Values estimated by a neural network for possibly hypothetical materials.

[ML-r2SCAN] La3Cr/ZrO2 interface (remark: a learned potential made the glass): unrelaxed interfacial separation energy per unit area = 3.7 J/m^2
[ML-r2SCAN] NbPt/HfO2 interface, with 4.5 interfacial O atoms per nm² (remark: a learned potential made the glass): unrelaxed interfacial separation energy per unit area = 3.6 J/m^2
[ML-r2SCAN] Lu3Rh/HfO2 interface (remark: a learned potential made the glass): unrelaxed interfacial separation energy per unit area = 3.7 J/m^2
[ML-r2SCAN] IrMo on amorphous ZrO2 with 4.5 O/nm² between them (remark: a learned potential made the glass): unrelaxed interfacial separation energy per unit area = 3.2 J/m^2
[ML-r2SCAN] Ti3Sb/Al2O3 interface, with 2 interfacial O atoms per nm² (remark: a learned potential made the glass): unrelaxed interfacial separation energy per unit area = 2.2 J/m^2
[ML-r2SCAN] AgGa/ZrO2 interface (remark: a learned potential made the glass): unrelaxed interfacial separation energy per unit area = 0.7 J/m^2
[ML-r2SCAN] crystalline PbNbN2 on amorphous HfO2 (remark: a learned potential made the glass): unrelaxed interfacial separation energy per unit area = 1.2 J/m^2
[ML-r2SCAN] HfCa/HfO2 interface (remark: a learned potential made the glass): unrelaxed interfacial separation energy per unit area = 3.0 J/m^2
[ML-r2SCAN] BiSr on amorphous Al2O3 (remark: a learned potential made the glass): unrelaxed interfacial separation energy per unit area = 1.5 J/m^2
[ML-r2SCAN] largely disordered LuW on amorphous SiO2 (remark: a learned potential made the glass): unrelaxed interfacial separation energy per unit area = 3.7 J/m^2
[ML-r2SCAN] crystalline Nb3Cd/HfO2 interface (remark: a learned potential made the glass): unrelaxed interfacial separation energy per unit area = 2.5 J/m^2
[ML-r2SCAN] crystalline ZrC/Al2O3 interface (remark: a learned potential made the glass): unrelaxed interfacial separation energy per unit area = 1.6 J/m^2
[ML-r2SCAN] crystalline Ru3Ni on amorphous SiO2 (remark: a learned potential made the glass): unrelaxed interfacial separation energy per unit area = 0.7 J/m^2
[ML-r2SCAN] largely disordered Be3Pt/ZrO2 interface (remark: a learned potential made the glass): unrelaxed interfacial separation energy per unit area = 3.5 J/m^2
[ML-r2SCAN] TlZr/Al2O3 interface (remark: a learned potential made the glass): unrelaxed interfacial separation energy per unit area = 0.9 J/m^2
[ML-r2SCAN] Ir3Ag/HfO2 interface (remark: a learned potential made the glass): unrelaxed interfacial separation energy per unit area = 1.2 J/m^2
[ML-r2SCAN] Nb3Y on amorphous HfO2 (remark: a learned potential made the glass): unrelaxed interfacial separation energy per unit area = 3.3 J/m^2
[ML-r2SCAN] Y3Au/Al2O3 interface, with 4.5 interfacial O atoms per nm² (remark: a learned potential made the glass): unrelaxed interfacial separation energy per unit area = 3.5 J/m^2
[ML-r2SCAN] crystalline Sc3Zr on amorphous Al2O3 with 2 O/nm² between them (remark: a learned potential made the glass): unrelaxed interfacial separation energy per unit area = 4.2 J/m^2
[ML-r2SCAN] HfRe on amorphous HfO2 with 7 O/nm² between them (remark: a learned potential made the glass): unrelaxed interfacial separation energy per unit area = 3.8 J/m^2
[ML-r2SCAN] crystalline HfMoC2/Al2O3 interface, with 7 interfacial O atoms per nm² (remark: a learned potential made the glass): unrelaxed interfacial separation energy per unit area = 2.1 J/m^2
[ML-r2SCAN] WIn3/HfO2 interface (remark: a learned potential made the glass): unrelaxed interfacial separation energy per unit area = 0.6 J/m^2
[ML-r2SCAN] Zr3Ti on amorphous HfO2 (remark: a learned potential made the glass): unrelaxed interfacial separation energy per unit area = 3.9 J/m^2
[ML-r2SCAN] Sc3Sr/Al2O3 interface (remark: a learned potential made the glass): unrelaxed interfacial separation energy per unit area = 3.4 J/m^2
[ML-r2SCAN] crystalline HfZrN2 on amorphous HfO2 (remark: a learned potential made the glass): unrelaxed interfacial separation energy per unit area = 1.6 J/m^2
[ML-r2SCAN] Mo3Mn/Al2O3 interface (remark: a learned potential made the glass): unrelaxed interfacial separation energy per unit area = 2.3 J/m^2
[ML-r2SCAN] Sb3Sc on amorphous HfO2 with 4.5 O/nm² between them (remark: a learned potential made the glass): unrelaxed interfacial separation energy per unit area = 3.3 J/m^2
[ML-r2SCAN] largely disordered IrCa/HfO2 interface (remark: a learned potential made the glass): unrelaxed interfacial separation energy per unit area = 3.8 J/m^2
[ML-r2SCAN] CdIr on amorphous Al2O3 (remark: a learned potential made the glass): unrelaxed interfacial separation energy per unit area = 0.8 J/m^2
[ML-r2SCAN] crystalline Pd3Zr/Al2O3 interface (remark: a learned potential made the glass): unrelaxed interfacial separation energy per unit area = 2.6 J/m^2
[ML-r2SCAN] Mg3Ba/SiO2 interface (remark: a learned potential made the glass): unrelaxed interfacial separation energy per unit area = 1.9 J/m^2
[ML-r2SCAN] InNb/Al2O3 interface (remark: a learned potential made the glass): unrelaxed interfacial separation energy per unit area = 0.5 J/m^2